Estimated by a model fitted to DFT

## tetragonal Ni3P(100)/orthorhombic Te2SO7(010)
estimated r2SCAN+rVV10 results
remark: this method failed a lab check: work of separation
work per unit area to separate the interface into two free surfaces: 0.59 J m-2

## tetragonal Ti5Si4(001)/cubic CdTe(100)
estimated r2SCAN+rVV10 results
remark: this method failed a lab check: work of separation
work per unit area to separate the interface into two free surfaces: 1.61 J m-2

## Os(0001) on Y2Si2O7(110) (thortveitite structure)
estimated r2SCAN+rVV10 results
remark: this method failed a lab check: a work of adhesion's change between two substrates
reversible work per unit area to separate the interface into two free surfaces: 1.05 J m-2

## bcc Ta(110)/L10 MnPt(001)
estimated r2SCAN+rVV10 results
work per unit area to separate the interface into two free surfaces: 4.66 J m-2

## antifluorite Ir2P(110)/rhombohedral Bi2Te2Se(0001)
estimated r2SCAN+rVV10 results
remark: this method failed a lab check: work of separation
work per unit area to separate the interface into two free surfaces: 1.09 J m-2

## Fm-3m Ca(100) on I-4 Zr3Te(100)
estimated r2SCAN+rVV10 results
work per unit area to separate the interface into two free surfaces: 1.7 J m-2

## pyrite-type PdAs2(110)/rock-salt TbAs(100)
estimated r2SCAN+rVV10 results
work per unit area to separate the interface into two free surfaces: 1.07 J m-2

## Pnma GdAlO3(100) on I4/mmm Na3PaF8(110)
estimated r2SCAN+rVV10 results
work per unit area to separate the interface into two free surfaces: 0.95 J m-2

## P63/mmc RhTe(10-11) on P6422 TaSi2(10-10)
estimated r2SCAN+rVV10 results
work per unit area to separate the interface into two free surfaces: 3.44 J m-2

## cubic ScAl3(100)/cubic RuS2(100)
estimated r2SCAN+rVV10 results
remark: this method failed a lab check: work of separation
work per unit area to separate the interface into two free surfaces: 2.28 J m-2

## C40 TaGe2(10-11)/monoclinic HfZrO4(001) [ferroelectric hafnia (100)]
estimated r2SCAN+rVV10 results
remark: this method failed a lab check: work of separation
work per unit area to separate the interface into two free surfaces: 1.26 J m-2

## Pm-3m YbHg(111) on Pm-3m Sc3InN(110)
estimated r2SCAN+rVV10 results
work per unit area to separate the interface into two free surfaces: 1.9 J m-2

## tetragonal Cr5B3(101)/perovskite PrScO3(100)
estimated r2SCAN+rVV10 results
remark: this method failed a lab check: work of separation
work per unit area to separate the interface into two free surfaces: 2.44 J m-2

## P213 RhSi(100) on P42/ncm AuI(001)
estimated r2SCAN+rVV10 results
remark: this method failed a lab check: work of separation
work per unit area to separate the interface into two free surfaces: 0.49 J m-2

## antiperovskite Ti3AlN(110)/cubic PtSn2(110)
estimated r2SCAN+rVV10 results
work per unit area to separate the interface into two free surfaces: 2.95 J m-2

## orthorhombic P2O5(100)/cubic TlBr(110)
estimated r2SCAN+rVV10 results
work per unit area to separate the interface into two free surfaces: 0.15 J m-2

## pyrite-type PdAs2(100)/monoclinic Ga2O3(100)
estimated r2SCAN+rVV10 results
remark: this method failed a lab check: work of separation
work per unit area to separate the interface into two free surfaces: 0.4 J m-2

## P6/mmm MgB2(10-11) on Fd-3m LuRh2(110)
estimated r2SCAN+rVV10 results
work per unit area to separate the interface into two free surfaces: 3.45 J m-2

## Zr(0001) on C-ended WC(0001) (tungsten carbide structure)
estimated r2SCAN+rVV10 results
remark: this method has passed no lab check, and failed one on pairs that react
reversible work per unit area to separate the interface into two free surfaces: 7.74 J m-2

## hexagonal Pt2B(0001)/ferroelectric orthorhombic HfO2(210)
estimated r2SCAN+rVV10 results
remark: this method failed a lab check: work of separation
work per unit area to separate the interface into two free surfaces: 1.41 J m-2

## Fm-3m CdO(100) on Pm-3m SrTiO3(100)
estimated r2SCAN+rVV10 results
work per unit area to separate the interface into two free surfaces: 1.58 J m-2

## rhombohedral KTbS2(10-14)/rock-salt LiH(100)
estimated r2SCAN+rVV10 results
work per unit area to separate the interface into two free surfaces: 0.39 J m-2

## cubic LaMg2(111)/trigonal MgO2H2(0001)
estimated r2SCAN+rVV10 results
remark: this method failed a lab check: work of separation
work per unit area to separate the interface into two free surfaces: 0.64 J m-2

## orthorhombic LaRh(001)/tetragonal RbN3(001)
estimated r2SCAN+rVV10 results
remark: this method failed a lab check: work of separation
work per unit area to separate the interface into two free surfaces: 0.83 J m-2

## cubic SrMg(110)/zinc-blende AlSb(110)
estimated r2SCAN+rVV10 results
remark: this method failed a lab check: work of separation
work per unit area to separate the interface into two free surfaces: 1.5 J m-2

## tetragonal VNi3(001)/CsCl-type NdZn(110)
estimated r2SCAN+rVV10 results
work per unit area to separate the interface into two free surfaces: 3.36 J m-2

## cubic Si(100)/orthorhombic InGaN2(010) [wurtzite (10-10)]
estimated r2SCAN+rVV10 results
work per unit area to separate the interface into two free surfaces: 2.15 J m-2

## olivine-type BeAl2O4(101)–Ru(0001) interface
estimated r2SCAN+rVV10 results
remark: this method failed a lab check: a work of adhesion's change between two substrates
reversible work per unit area to separate the interface into two free surfaces: 1.48 J m-2

## hexagonal MoTe2(0001)/cubic Ar(111)
estimated r2SCAN+rVV10 results
work per unit area to separate the interface into two free surfaces: 0.16 J m-2

## P63/mmc Ti(10-10) on Pm-3m ScPt(110)
estimated r2SCAN+rVV10 results
work per unit area to separate the interface into two free surfaces: 3.28 J m-2

## cubic GaSb(100)/rhombohedral CaGa2As2(11-20)
estimated r2SCAN+rVV10 results
work per unit area to separate the interface into two free surfaces: 0.85 J m-2

## P63/mmc Tb(0001) on Fm-3m HfB12(100)
estimated r2SCAN+rVV10 results
work per unit area to separate the interface into two free surfaces: 4.39 J m-2